Estimates, from a fitted model

Columns: ML-estimated volume per atom [Å³]; ML-estimated melting point [K]; ML-estimated enthalpy of formation [eV/atom]; ML-estimated coefficient of thermal conductivity [W m⁻¹ K⁻¹]; ML-estimated Debye temperature [K]
CuHfF6 14.74 1082 -3.20 2.34 260
Li2FeCdC6Al6 11.29 1629 -0.23 6.3 638
SmCuSF 16.50 1558 -2.37 1.90 333
Er$_5$C$_2$I$_9$ 33.6 1228 -1.35 1.01 141
SrCo$_4$Sb$_{12}$ (Im-3) 22.8 1166 -0.24 2.67 288
MgTlP$_3$O$_9$ (Pcca) 13.87 1109 -2.45 1.86 412
KLi$_2$BP$_2$O$_8$ (P-1) 11.46 1165 -2.67 2.04 511
AgTe$_2$Ru (I4/mmm) 22.2 1154 -0.22 8.3 181